Rough figures, taken from calculations and perturbed at random.

If approximate r2SCAN meta-GGA is used for C_Ge or C_Si at the Si₀.₇₅Ge₀.₂₅/Si(001) interface (1.69×10¹⁴ cm⁻²) (remark: the alloy is an ordered stand-in), the resulting transfer energy from bulk Si to bulk Si₀.₇₅Ge₀.₂₅ is 0.02 eV.
The value we adopt for the approximate r²SCAN+rVV10 work per unit area to separate the interface into two free surfaces of P4/nmm ZrSiS(001) on Ama2 Sr2GeSe4(100) (remark: this method failed a lab check: work of separation) is about 0.07 J m⁻².
In this work, the 3D migration barrier for O migration by the interstitial mechanism in Ge (Fd-3m, diamond-cubic, charge 0) (remark: At the highest saddle the closed shell isn't the lowest electronic state) at the approximate r2SCAN meta-GGA level is about 1.70 eV.
The value we adopt for the approximate r²SCAN+rVV10 with HSE06 band edges VBO (MoS₂ relative to GeTe) of a hexagonal MoS₂ (0001)/cubic GeTe (111) stack is about -1.27 eV.
Within the approximate r²SCAN+rVV10 with HSE06 band edges approximation, the CBO (ZnF₂ relative to WS₂) for P42/mnm ZnF2(101) on P63/mmc WS2(0001) takes the value 0.41 eV.
The table lists the approximate HSE06 hybrid DFT relative energy (Ge site in the 2nd Ge atomic layer vs. main interface site) for substitutional Ga on Ge or Si sites at the Ge/Si₀.₂₅Ge₀.₇₅(001) interface (1.59×10¹⁴ cm⁻²) (remark: the alloy is an ordered stand-in) as -0.1 eV.
At the approximate HSE06 hybrid DFT level, the E_CBM - E(-/2-) for P on S's site next to Ti on Mo's site in 2H-MoS2 (P63/mmc) is about 0.85 eV.
The approximate r2SCAN meta-GGA value of the transfer energy from bulk Si to bulk Si₀.₇₅Ge₀.₂₅ for Tl_Ge or Tl_Si at the Si₀.₇₅Ge₀.₂₅/Si(110) interface (1.19×10¹⁴ cm⁻²) (remark: the alloy is an ordered stand-in) is 0.01 eV.
Entry for a Mg–Si defect pair (MgHf–SiHf) in o-hafnia (Pca2₁): approximate HSE06 hybrid DFT binding energy (positive if bound) for Mg_Hf²⁻ + Si_Hf⁰ -> (Mg_Hf–Si_Hf)²⁻ = 0.8 eV.
Based on approximate r2SCAN meta-GGA, the E_m (3D, upper bound) for Zr migration by the interstitial mechanism in ZnO (P63mc, wurtzite, charge +4) (remark: In r2SCAN another form that isn't compact lies up to 0.4 eV below the one that the barrier counts from) is estimated at about 2.26 eV.
If approximate r²SCAN+rVV10 with HSE06 band edges is used for a cubic ZnS (110)/InGaP₂ (001) [zincblende (100)] stack, the resulting VBO (ZnS relative to InGaP₂) is -0.9 eV.
Turning to B migration by the interstitial mechanism in SiC (F-43m, 3C, charge +1) (remark: The lowest form's or the saddle's largest moves, in the smaller cell and then in HSE06, add up to over 0.8 Å, so HSE06's value is less sure), the approximate HSE06 hybrid DFT 3D migration barrier amounts to about 0.72 eV.
Approximate r²SCAN (Ansatz, on a learned potential's structure, mesh ang: 24) | a Σ3(112) W GB with N inserted in cavity 1 | segregation energy per defect | about -1.8 eV
Checked the approximate HSE06 hybrid DFT binding energy (positive if bound) for neutral defects for a F–Y defect pair (FO–YGe) in hexagonal germania (remark: Y_Ge can rearrange into a lower defect) and got 5.41 eV.
For F as an interstitial at the interface of In0.5Ga0.5As on InP(001) (1.43×10¹⁴ per cm²), the approximate HSE06 hybrid DFT solute energy within In₀.₅Ga₀.₅As referenced to that within InP is about -0.05 eV.
